- Si6CoPd2 (P-62m, No. 189): ML-r2SCAN meta-GGA lowest principal unscreened plasma frequency 3.67 eV
- SrRhGe4 (Pmma): ML-r2SCAN meta-GGA lowest principal unscreened plasma frequency 2.72 eV
- Y8P3O3Se (R-3m): ML-r2SCAN+rVV10 lowest principal unscreened plasma frequency 2.00 eV
- La8GeSe3S4 (R-3m, No. 166): ML-r2SCAN+rVV10 lowest principal unscreened plasma frequency 3.20 eV
- Y5UCo5Ag2Pt (Pbam, No. 55): ML-r2SCAN meta-GGA lowest principal unscreened plasma frequency 1.73 eV
- Sn4Al (P4/nbm, No. 125): ML-r2SCAN meta-GGA lowest principal unscreened plasma frequency 6.30 eV
- NaPd4Si4 (I422, No. 97): ML-r2SCAN meta-GGA lowest principal unscreened plasma frequency 2.93 eV
- CaLa4Mg2Co (R-3m, No. 166): ML-r2SCAN meta-GGA lowest principal unscreened plasma frequency 2.37 eV
- Sc2HfP3 (C2/m, No. 12): ML-r2SCAN meta-GGA lowest principal unscreened plasma frequency 4.33 eV
- La2Rh3Au (R-3m, No. 166): ML-r2SCAN meta-GGA lowest principal unscreened plasma frequency 3.52 eV
- MgNi2P2 (Pm, No. 6): ML-r2SCAN meta-GGA lowest principal unscreened plasma frequency 3.57 eV
- Ni3Sn2Ga4 (P-1, No. 2): ML-r2SCAN meta-GGA lowest principal unscreened plasma frequency 4.09 eV
- Ba2AgCuGe6 (R-3m, No. 166): ML-r2SCAN meta-GGA lowest principal unscreened plasma frequency 2.09 eV
- YRhZn4 (P-6m2, No. 187): ML-r2SCAN meta-GGA lowest principal unscreened plasma frequency 3.96 eV
- Y5ScGa6 (Cmmm, No. 65): ML-r2SCAN meta-GGA lowest principal unscreened plasma frequency 3.51 eV
- Mg2In2SiPd8Pt (Cm, No. 8): ML-r2SCAN meta-GGA lowest principal unscreened plasma frequency 3.74 eV
- SrAgGe2Si (Imm2, No. 44): ML-r2SCAN meta-GGA lowest principal unscreened plasma frequency 3.05 eV
- YHfSi (P4/nmm, No. 129): ML-r2SCAN meta-GGA lowest principal unscreened plasma frequency 1.81 eV
- Au5Si (Cmmm, No. 65): ML-r2SCAN meta-GGA lowest principal unscreened plasma frequency 5.66 eV
- La2Ru2Ga2C (C2/m, No. 12): ML-r2SCAN meta-GGA lowest principal unscreened plasma frequency 2.16 eV
- In8Ga5Sn (I-4, No. 82): ML-r2SCAN meta-GGA lowest principal unscreened plasma frequency 5.01 eV
- Mn8Zn (Cmc21, No. 36): ML-r2SCAN meta-GGA lowest principal unscreened plasma frequency 2.16 eV
- Nb5Rh (P-6m2): ML-r2SCAN meta-GGA lowest principal unscreened plasma frequency 4.64 eV
- LaY2Ru (Pnma, No. 62): ML-r2SCAN meta-GGA lowest principal unscreened plasma frequency 1.66 eV